Surrogate-model predictions

| compound | space group | case | method | result |
|---|---|---|---|---|
| α-quartz SiO2 | - | complex of the O vacancy and a single Fe interstitial at nearest-neighbour separation | ML-estimated HSE06 | binding energy with the Fermi level at the valence band's top -2.51 eV |
| monoclinic HfO2 | - | nearest-neighbour pair of Br occupying one O site and interstitial Fe | ML-HSE06 | Fermi-level-dependent binding energy at the conduction band's bottom 0.54 eV |
| 4H-SiC | - | 1NN complex of Cl on the C sublattice with a single N atom replacing C | ML-HSE06 | fixed-charge binding energy for Cl_C(-1) + N_C(+1) + e⁻ → Cl_C–N_C(-1) 0.82 eV |
| monoclinic ZrO2 | P21/c | complex of the Ta-on-Zr substitution and a single Cu interstitial at nearest-neighbour separation | surrogate HSE06 | binding energy (positive if they attract) (Ta_Zr(+1) + Cu_i(+3) → Ta_Zr–Cu_i(+4)) -0.37 eV |
| bixbyite Y2O3 | - | Ga on the Y sublattice immediately neighbouring Al occupying one Y site | ML-estimated HSE06 | binding energy (positive if they attract) (Fermi level at the conduction band's bottom) 0.15 eV |
| silicon | - | Fe atom at an interstitial site beside a Be interstitial | ML-estimated HSE06 | binding energy (positive if they attract) (between neutral defects) 0.63 eV |
| anatase TiO2 | - | Cl-on-O substitution and the P-on-O substitution on neighbouring sites | surrogate HSE06 | defect-pair binding energy for Cl_O(+1) + P_O(+7) → Cl_O–P_O(+8) -0.39 eV |
| bulk hexagonal BN | - | nearest-neighbor pair of Ni at a B site and I in place of one N atom | ML-estimated HSE06 | binding energy evaluated at mid-gap 3.69 eV |
| rock-salt MgO | - | Sn on Mg's site next to interstitial Co | surrogate HSE06 | binding energy for all-neutral constituents 0.69 eV |
| wurtzite ZnO | P63mc | complex of a Ge atom occupying a Zn site and a Cl interstitial | ML-estimated HSE06 | binding energy with the Fermi level at the valence band's top -1.07 eV |
| zinc-blende GaAs | - | complex of a Ge_Ga substitution and K replacing a Ga atom | estimated HSE06 | binding energy (positive if they attract) (between neutral defects) 1.41 eV |
| diamond | - | nearest-neighbor pair of an O atom at an interstitial site and Sn at a C site | ML-predicted HSE06 | binding energy (positive if they attract) (Sn_C(0) + O_i(0) + h⁺ → Sn_C–O_i(+1)) 1.04 eV |
| diamond-cubic Ge | Fd-3m | one Ni atom in an interstitial position as a nearest neighbour of an extra Cl atom between lattice sites | ML-predicted HSE06 | pair binding energy at total charge 0 0.28 eV |
| wurtzite GaN | - | complex of F at a N site and Si on the N site | ML-predicted HSE06 | binding energy of the +3 complex -0.43 eV |
| zinc-blende InP | - | P_In-Na_i complex | ML-estimated HSE06 | binding energy with the Fermi level at the valence band's top -0.66 eV |
| β-Ga2O3 | - | Ga atom at an interstitial site paired with interstitial Na | ML-predicted HSE06 | pair binding energy (Ga_i(+1) + Na_i(+1) + 2 e⁻ → Ga_i–Na_i(0)) -0.08 eV |
| α-Al2O3 | - | As_O-Cu_i pair | ML-HSE06 | pair binding energy at total charge +2 1.05 eV |
| rhombohedral LaAlO3 | - | substitutional Zr on the Al sublattice beside Ti substituting for La | ML-predicted HSE06 | binding energy of the pair in charge state +2 0.19 eV |
| bulk 2H-WS2 | - | Mn on W's site next to interstitial Cl | estimated HSE06 | neutral-state association energy 1.09 eV |
| zinc-blende ZnTe | - | nearest-neighbor pair of a hydrogen interstitial and beryllium on the zinc site | surrogate HSE06 | association energy for Be_Zn(0) + H_i(-1) → Be_Zn–H_i(-1) 0.35 eV |
| wurtzite AlN | - | nearest-neighbor pair of a H_i interstitial and a Cr atom at an interstitial site | ML-predicted HSE06 | neutral complex dissociation energy 2.87 eV |
| InGaZnO4 | P2/m | Zr on the Ga site beside a Zn atom occupying a Ga site, an ordered alloy | ML-predicted HSE06 | energy gain upon Zn_Ga(0) + Zr_Ga(+1) → Zn_Ga–Zr_Ga(+1) 0.16 eV |
| HfZrO4 | Pc | nearest-neighbour pair of Mn at an interstitial site and In substituting for Hf, an ordered alloy | ML-HSE06 | pair binding energy (In_Hf(-1) + Mn_i(-2) → In_Hf–Mn_i(-3)) 0.11 eV |
| quartz-type GeO2 | - | N_O substitution next to substitutional Zr on the Ge sublattice | ML-estimated HSE06 | complex binding energy for total charge +3 1.04 eV |
| cuprite Cu2O | - | single La atom replacing Cu and the Na-on-Cu substitution on neighbouring sites | surrogate HSE06 | binding energy (positive if they attract) (Fermi level at the conduction band's bottom) 0.18 eV |
| zinc-blende SiGe | - | O_Ge substitutional defect with the Al-on-Si substitution as its nearest neighbour, an ordered alloy | ML-predicted HSE06 | association energy for Al_Si(-1) + O_Ge(0) → Al_Si–O_Ge(-1) 1.14 eV |
| tetragonal SrTiO3 | - | Be on Ti's site next to Na on Sr's site | ML-estimated HSE06 | binding energy of the pair in charge state -3 -0.18 eV |
| c-In2O3 | - | complex of a substitutional Sn impurity at the In site and vanadium in an interstitial position | ML-HSE06 | complex binding energy (Sn_In⁺ + vanadium_i⁺ + e⁻ -> (Sn_In-vanadium_i)⁺, positive = bound) -0.28 eV |